1. Rb2Mn2PtS4 (space group Fmmm, No. 69): ML-DFT-r2SCAN D_calc 4.4 g/cc
2. Sr6Mg5Mn4Pt3O26 (space group C2/m, No. 12): ML-r²SCAN+U v_t 3.4 km s⁻¹
3. Ca2As2O7 (space group P-1, No. 2), temperature: 300 K: ML-DFT-r2SCAN lattice thermal conductivity (k_L) 1.9 W m⁻¹ K⁻¹
4. MnS2O6F2 (space group P-3, No. 147), temperature: 300 K: ML-r²SCAN+U lattice component of thermal diffusivity 0.6 mm²/s
5. Sb(0001) deposited on Pt2Si(112) (ThH2 type): ML-r²SCAN+rVV10 (remark: this method failed a lab check) adhesion energy W_ad (capped at twice the metal's surface energy) 0.6 J m-2
6. Sc2VO9 (space group P21, No. 4): ML-DFT-HSE06 estimated minimum direct band gap 2.9 eV
7. Ti5CuSb3 (space group P63/mcm, No. 193): ML-DFT-r2SCAN DOS at the Fermi level 0.53 per eV per atom
8. BaPt6O12 (space group P4/n), neutral O vacancy: ML-DFT-r2SCAN change in total supercell magnetisation on introducing a vacancy 0.00 Bohr magnetons